These calculated values have been blurred a little, so none is exact.

The electron barrier from In0.5625Al0.1875Ga0.25As0.5P0.5 into InP obtained with approximate HSE06 + spin-orbit coupling for an In0.5625Al0.1875Ga0.25As0.5P0.5/InP heterostructure, strained to InP (110) is 0.14 eV.
Entry for InAs0.1875P0.8125/In0.4375Ga0.5625As on InP(001): approximate HSE06 + spin-orbit coupling electron barrier from InAs0.1875P0.8125 into In0.4375Ga0.5625As = -0.09 eV.
Approximate HSE06 + spin-orbit coupling electron barrier from In0.875Al0.125As0.5625P0.4375 into In0.5625Ga0.4375As for an In0.875Al0.125As0.5625P0.4375/Ga0.4375In0.5625As heterostructure, strained to InP (001): -0.4 eV.
If you need the electron barrier from In0.25Al0.75Sb into In0.9375Ga0.0625As for an Al0.75In0.25Sb/Ga0.0625In0.9375As heterostructure, strained to GaSb (110), approximate HSE06 + spin-orbit coupling gives about -1.2 eV.
In this work, the electron barrier from Hg0.625Mg0.375Se into ZnTe for Hg0.625Mg0.375Se/ZnTe on GaSb(110) at the approximate HSE06 + spin-orbit coupling level is about 1.7 eV.
The short answer is that the approximate HSE06 + spin-orbit coupling electron barrier from Hg0.5Zn0.5S0.375Se0.625 into MgS0.25Se0.75 for a Hg0.5Zn0.5S0.375Se0.625/MgSe0.75S0.25 heterostructure, strained to InP (001) is 1.41 eV.
With exchange and correlation described by approximate HSE06 + spin-orbit coupling, the electron barrier from AlAs0.8125Sb0.1875 into GaAs for an AlSb0.1875As0.8125/GaAs heterostructure, strained to GaAs (001) is 0.03 eV.
Within the approximate HSE06 + spin-orbit coupling approximation, the electron barrier from InAs into In0.75Al0.25As0.5625Sb0.4375 for InAs/In0.75Al0.25As0.5625Sb0.4375 on GaSb(001) takes the value 0.69 eV.
The approximate HSE06 + spin-orbit coupling prediction for the electron barrier from In0.4375Ga0.5625P into Ge of a Ga0.5625In0.4375P/Ge heterostructure, strained to Ge (110) (remark: this method failed a lab check: barrier for electrons) is about -0.21 eV.
The electron barrier from PbTiO3 into KTaO3 for PbTiO3/KTaO3 on SrTiO3(001) (remark: this method failed a lab check: barrier for electrons), according to approximate dielectric-dependent hybrid + spin-orbit coupling, is 0.12 eV.
What does approximate HSE06 + spin-orbit coupling give for the electron barrier from InAs into Al0.5625Ga0.4375Sb of an InAs/Ga0.4375Al0.5625Sb heterostructure, strained to GaSb (001)? 1.48 eV.
Note on a GaSb0.125As0.875/GaAs heterostructure, strained to GaAs (110): electron barrier from GaAs0.875Sb0.125 into GaAs with approximate HSE06 + spin-orbit coupling is -0.24 eV.
